Estimates, from a fitted model

# ML-estimated Young's modulus [gigapascals]; ML-estimated atomic volume Ω [Å³]
B2CoIn: 229, 10.9
Cr2F: 138, 11.9
Co12Ti: 211, 11.5
V8H8C21N5: 166, 9.1
Ti0.99Er0.01C0.97: 455, 10.6
monoclinic H2HgInN5 (No. 14): 35.8, 13.5
AsCCr2: 230, 11.4
La7NaO23Si6: 140, 13.6
Cr0.2Fe0.4Cu0.024Ni0.376: 197, 11.8
Ti0.54Ta0.22V0.096Fe0.144C: 450, 10.2
O5Rb2Sn2: 90, 17.1
NRhTi2: 261, 12.4
AlCNi3: 181, 10.5
Ti0.89Si0.11N: 441, 9.5
Co6Ta7: 270, 14.3
GaNi2Sm2: 88, 19.6
HfNb3Si8: 328, 14.9
AsCo4P3: 240, 12.1
Nd3S7Ta: 93, 22
GeRu3: 277, 13.7
BGaMo: 325, 11.9
Nb0.27Al0.16V0.27Ru0.3: 239, 14.9
Ti0.8V0.2Se2: 53, 21
O29SiTa9Yb3: 207, 12.3